bilayer Ca3Cu2O4Br2 was studied in ML-r2SCAN+rVV10 (remark: this method failed a lab check), where its work of separation equals 0.30 J/m².
Sn(100) on C(110) (diamond structure) was studied in ML-r2SCAN+rVV10 (remark: this method failed a lab check), where its work of separation equals 2.5 J/m².
Within ML-r2SCAN+rVV10, Zr2VSeS2Br3 (P63/mmc, No. 194) is found to have a plasma frequency of 1.0 eV.
YCr4 (Pnma, No. 62) was studied in ML-r2SCAN, where its plasma frequency equals 1.6 eV.
Within ML-r2SCAN+rVV10, a-Ge89Se6As5 (remark: a learned potential made the glass) is found to have a density of 5.2 g/cm³.
A neutral tellurium vacancy in Y2TaTe5 (P63/mmc, No. 194) (Te-rich) was studied in ML-r2SCAN+rVV10, where its formation energy equals 2.7 eV.
Li2Rh3AuS6 (C2/c) was studied in ML-r2SCAN, where its hole mass equals 1.5 m_e.
Within ML-r2SCAN, a-Hf0.64La0.36O1.19N0.42 (remark: a learned potential made the glass) is found to have a static dielectric constant of 23.
a V3Sb/F-terminated diamond(100) Schottky junction was studied in ML-r2SCAN with HSE06 band edges (remark: this method failed a lab check), where its electron barrier equals 0.9 eV.
Within ML-HSE06, chlorine at the selenium position in manganese monoselenide (Fm-3m, No. 225) (remark: further charges may be stable) is found to have a transition level above valence band (+1/0) of 2.1 eV.
Within ML-HSE06, the (100) surface of ordered In0.75Ga0.25As (I-42m, No. 121) (from the bulk band edges) is found to have an ionization energy of 5.2 eV.
the Ti0.9Sc0.1O1.95–3C-SiC interface was studied in ML-r2SCAN with hybrid band edges (remark: a learned potential made the glass; this method failed a lab check), where its electron barrier equals 0.8 eV.